Estimates for ideal, clean interfaces

With ML-estimated r²SCAN+rVV10, we obtain for I4/mmm Ba2ZrO4(001) on Pm-3m SrTiO3(100) a W_sep of 1.23 J m⁻².
Calculations on a film of I4̄2d CdGeAs₂ (110) on Pnma LaScO₃ (100) with ML-estimated r²SCAN+rVV10 yield a W_sep of 1.14 J m⁻².
With ML-estimated r²SCAN+rVV10, we obtain for a film of Pm3̄m ScPd₃ (100) on P6/mmm VB₂ (101̄2) a W_sep of 3.81 J m⁻².
Calculations on Fm-3m Rh(110) on Fm-3m NaI(100) with ML-estimated r²SCAN+rVV10 (remark: this method failed a lab check: work of separation) yield a W_sep of 0.86 J m⁻².
With ML-estimated r²SCAN+rVV10, we obtain for a film of Fm3̄m YH₂ (111) on R3m MoS₂ (0001) (remark: this method failed a lab check: work of separation) a W_sep of 0.81 J m⁻².
Calculations on a film of Im3̄m Ta (110) on R3̄c Al₂O₃ (011̄2) with ML-estimated r²SCAN+rVV10 (remark: this method failed a lab check: work of separation) yield a W_sep of 2.04 J m⁻².
Calculations on a film of P6₃/mcm Zr₅Ge₃ (101̄0) on P6₃/mcm Sc₅Ge₃ (101̄0) with ML-estimated r²SCAN+rVV10 yield a W_sep of 3.17 J m⁻².
Calculations on Im-3m W(100) on Im-3m K(111) with ML-estimated r²SCAN+rVV10 yield a W_sep of 0.98 J m⁻².
With ML-estimated r²SCAN+rVV10, we obtain for a film of I4̄ Ni₃P (110) on P4₂/mnm V₈N (110) a W_sep of 4.54 J m⁻².
Calculations on a film of P6₃/mmc Cd (101̄0) on Fm3̄m ZrN (100) with ML-estimated r²SCAN+rVV10 yield a W_sep of 1.35 J m⁻².
Calculations on a film of Pm3̄m NdHg (110) on P6₃mc GaN (101̄0) with ML-estimated r²SCAN+rVV10 (remark: this method failed a lab check: work of separation) yield a W_sep of 2.4 J m⁻².
With ML-estimated r²SCAN+rVV10, we obtain for a CuPd (110) coating on Mg-terminated KMgF₃ (001) (cubic perovskite structure) (remark: this method failed a lab check: a work of adhesion's change between two substrates) a W_sep of 0.6 J m⁻².
With ML-estimated r²SCAN+rVV10, we obtain for a film of C2/m NbSb₂ (201̄) on Cmcm VB (010) a W_sep of 3.06 J m⁻².
Calculations on a film of Pnma Ni₂Ge (001) on Pmc2₁ ScAlN₂ (100) [wurtzite (11-20)] with ML-estimated r²SCAN+rVV10 (remark: this method failed a lab check: work of separation) yield a W_sep of 2.16 J m⁻².
Calculations on a film of Pm3̄m SrMg (100) on P4/nmm PrOI (001) with ML-estimated r²SCAN+rVV10 (remark: this method failed a lab check: work of separation) yield a W_sep of 0.37 J m⁻².
Calculations on a film of Fddd TiSi₂ (010) on P6₃/mmc Cd (101̄0) with ML-estimated r²SCAN+rVV10 yield a W_sep of 1.61 J m⁻².
With ML-estimated r²SCAN+rVV10, we obtain for a film of P4₂/mnm IrO₂ (100) on C2/c VS₄ (111̄) (remark: this method failed a lab check: work of separation) a W_sep of 0.82 J m⁻².
With ML-estimated r²SCAN+rVV10, we obtain for a film of I4/mmm Gd₂BiO₂ (103) on Cmcm Sr₂Ta₂O₇ (010) (remark: this method failed a lab check: work of separation) a W_sep of 0.89 J m⁻².
With ML-estimated r²SCAN+rVV10, we obtain for a film of Pm3̄n Nb₃Te (111) on Pm3̄m Ba₃SnO (100) a W_sep of 1.83 J m⁻².
With ML-estimated r²SCAN+rVV10, we obtain for a film of I4/mmm Pa (110) on P6₂22 NbGe₂ (0001) a W_sep of 3.43 J m⁻².
With ML-estimated r²SCAN+rVV10, we obtain for P4/mmm FeNi(101) on Pnnm OsP2(001) (remark: this method failed a lab check: work of separation) a W_sep of 3.51 J m⁻².
Calculations on a film of Im3̄m V (110) on Fm3̄m Pd (111) with ML-estimated r²SCAN+rVV10 yield a W_sep of 5.88 J m⁻².
Calculations on Pm-3m TiRu(100) on P-6m2 NbN(10-11) with ML-estimated r²SCAN+rVV10 yield a W_sep of 4.22 J m⁻².
With ML-estimated r²SCAN+rVV10, we obtain for a film of P6̄m2 LiPd (101̄1) on Pm3̄m NbRh₃ (100) a W_sep of 3.38 J m⁻².